crystal & symmetry & case & theory & remark & result \\
\hline
a-Zn$_{0.66}$Al$_{0.12}$W$_{0.11}$Ge$_{0.11}$O$_{1.39}$ & - & - & ML-r²SCAN+rVV10 & a learned potential made the glass & elastic modulus (E) 85 GPa \\
monoclinic LiGdP$_4$O$_{12}$ & C2/c & (22-1)-oriented surface, from the bulk band edges & ML-HSE & - & E$_{vac}$ − E$_{VBM}$ 9.86 eV \\
Bi(HSO3)(SO3) & Cc & Cl on O's site & ML-r²SCAN+rVV10 with HSE06 band edges & further charges may be stable & (0/+1) donor level above the valence band 2.39 eV \\
trigonal LaPbSbO$_6$ & P-31c & Pb on the Sb site (PbSb) & ML-r²SCAN with HSE06 band edges & further charges may be stable & (-1/0) acceptor level above the valence band 1.40 eV \\
tetragonal MgAl$_2$GeN$_4$ & I-42m & interstitial S ($\mathrm{S_{i}}$) & an ML model of the study of a defect (r²SCAN, against HSE06's band edges, with one trapped carrier's self-interaction removed) & further charges may be stable & E$_{form}$ (mid-gap Fermi level, growth conditions favoring the defect) 7.00 eV \\
tetragonal Na$_5$(AsO$_4$)S & P4/nmm & - & ML-r²SCAN & - & ε$_∞$ 2.72 \\
amorphous Co65Fe13Ti10Nb12 & - & - & ML-r²SCAN & a learned potential made the glass; the modulus is about 15% above a fully relaxed glass's & elastic modulus (E) 151 GPa \\
amorphous Si54Al39Ca7 oxide & - & - & ML-r²SCAN with HSE06's shift & a learned potential made the glass; this method failed a lab check & predicted optical gap E$_{opt}$ from Tauc extrapolation 6.53 eV \\
cubic W$_4$O$_{10}$(VO$_4$) & P4$_3$32 & (310)-oriented surface & ML-r²SCAN & - & work function Φ 6.48 eV \\
monoclinic Na$_2$MnCl$_4$ & P2$_1$/c & (001)-oriented surface, from the bulk band edges & ML-r²SCAN & - & E$_{vac}$ − E$_{VBM}$ 6.78 eV \\
orthorhombic Ti$_3$Si & Cmcm & - & ML-r²SCAN, from the Fermi surface & - & average plasma frequency 2.10 eV \\
rhombohedral TiMgO$_3$ & R-3 & (0001)-oriented surface & ML-r²SCAN+rVV10 & - & E$_{vac}$ − E$_{VBM}$ 5.96 eV \\